Surrogate-model predictions (not calculations).

At the ML-r2SCAN meta-GGA level, CoTi on amorphous SiO2 (remark: a learned potential made the glass; this method failed a lab check) shows a Φm,eff of 3.7 eV.

At the ML-r2SCAN meta-GGA level, CuAlO2 in P2/m, no. 10 (300 K) shows a monoisotopic lattice thermal conductivity of 43 W m-1 K-1.

According to ML-r²SCAN with HSE06 band edges, the V4As3–silicon (110) interface (remark: this method failed a lab check) has an n-type Schottky barrier height of 0.5 eV.

According to ML-r²SCAN+rVV10, Ta2O5-Al2O3 glass (molar ratio 56:44) (remark: a learned potential made the glass) has a Young's modulus E of 105 GPa.